Rough figures, taken from calculations and perturbed at random.

Approximate HSE06 + spin-orbit coupling ΦBn shift for Se for Si in plane 1 (site 3, with 4 Ti and 2 Si as neighbours) at a contact of amorphous Ti0.50Si0.50 on Si, sample 14: -0.09 eV.
The approximate r2SCAN (VASP, unrelaxed, spin orbit: False) ΦBn shift for a substitutional tin impurity at the amorphous-Co₀.₅₀Si₀.₅₀-on-Si contact (sample 1, atomic plane 1, Si site 2, first shell of 3 Co and 4 Si) is about -0.08 eV.
The approximate HSE06 + spin-orbit coupling value of the ΦBn shift for sample 1 of the contact of amorphous Ti₀.₅₀Si₀.₅₀ on silicon with Si replaced by Sb at plane 3, site 3 (4 Si neighbours) is -0.27 eV.
Within the approximate r2SCAN (VASP, relaxed) approximation, the ΦBn shift for interstitial Se in the amorphous film of an a-Ti₀.₅₀Si₀.₅₀/Si contact (site 2, 3 Ti and 7 Si neighbors, wide sample 2) takes the value 0.03 eV.
For a substitutional tin impurity at the amorphous-Hf₀.₅₀Si₀.₅₀-on-Si contact (sample 3, atomic plane 2, Si site 2, first shell of 1 Hf and 4 Si), approximate HSE06 + spin-orbit coupling gives the ΦBn shift as about 0.07 eV.
What does approximate r2SCAN (Ansatz, on VASP's structure) give for the ΦBn shift of substitutional Al on Si site 2 (1 Ti, 2 Ge and 2 Si neighbors) in plane 1 of the amorphous Ti₀.₃₃(Si,Ge)0.67/Si₀.₅Ge₀.₅ interface (sample 2)? 0.2 eV.
Approximate r2SCAN (VASP, relaxed) ΦBn shift for sample 19 of the junction between amorphous Ti₀.₅₀(Si,Ge)0.50 and the underlying Si₀.₅Ge₀.₅ with one Se atom in an interstice of the film (site 1, coordination shell of 1 Ti, 3 Ge and 3 Si): 0.1 eV.
For reference, the approximate r2SCAN (Ansatz, unrelaxed) ΦBn shift for sample 4 of the contact of amorphous Ni₀.₅₀Si₀.₅₀ on silicon with Si replaced by Ga at plane 3, site 3 (4 Si neighbours) is 0.42 eV.
Note on Sb for Si in plane 4 (site 1, with 1 Ge and 3 Si as neighbours) at a contact of amorphous Ni0.50(Si,Ge)0.50 on Si0.5Ge0.5, sample 4: ΦBn shift with approximate HSE06 + spin-orbit coupling is about -0.79 eV.
Method: approximate r2SCAN (VASP, relaxed); property: ΦBn shift; structure: a substitutional tin impurity at the amorphous-Ti₀.₅₀Si₀.₅₀-on-Si contact (sample 23, atomic plane 2, Si site 3, first shell of 2 Ti and 3 Si); value: about -0.02 eV.
Method: approximate r2SCAN (Ansatz, unrelaxed); property: ΦBn shift; structure: B in a void of the film (site 2, with 1 Ti as neighbours) at a contact of amorphous Ti0.33(Si,Ge)0.67 on Si0.5Ge0.5, sample 4; value: about -0.1 eV.
Result for sample 4 of the contact of amorphous Ni₀.₅₀Si₀.₅₀ on silicon with Si replaced by Ga at plane 3, site 3 (4 Si neighbours), approximate HSE06 (VASP, unrelaxed) level, ΦBn shift: about 0.53 eV.
Applied to P for Si in plane 4 (site 1, with 4 Si as neighbours) at a contact of amorphous Ti0.50Si0.50 on Si, sample 14, approximate HSE06 + spin-orbit coupling gives the ΦBn shift as -0.5 eV.
The value we adopt for the approximate r2SCAN (Ansatz, on VASP's structure) ΦBn shift of Se for Si in plane 1 (site 2, with 2 Ti and 3 Si as neighbours) at a contact of amorphous Ti0.50Si0.50 on Si, sample 13 is -0.1 eV.
For B for Si in plane 4 (site 2, with 2 Ge and 2 Si as neighbours) at a contact of amorphous Ti0.62(Si,Ge)0.38 on Si0.5Ge0.5, sample 1, approximate r2SCAN (Ansatz, on VASP's structure, k points: 4) gives the ΦBn shift as 0.62 eV.
The ΦBn shift obtained with approximate HSE06 + spin-orbit coupling for silicon contacted by amorphous Ti₀.₅₀Si₀.₅₀ (wide sample 6) with the Si atom at site 5 of plane 1 (first neighbours: 1 Ti, 4 Si) replaced by Al is about 0.0 eV.
What does approximate HSE06 + spin-orbit coupling give for the ΦBn shift of wide sample 6 of the S-doped a-Ti₀.₅₀(Si,Ge)0.50/Si₀.₅Ge₀.₅ contact stack (dopant on Ge site 24 of the film, coordination shell of 7 Ti)? about 0.04 eV.
